# Neural-network predictions for materials that may not exist (not first-principles results)

1. AuPu3N in Pm-3m: ML-DFT (r2SCAN) bulk modulus 87 GPa
2. Ba2Pt3RhO12 in R-3m: ML-DFT (r2SCAN) bulk modulus 122 GPa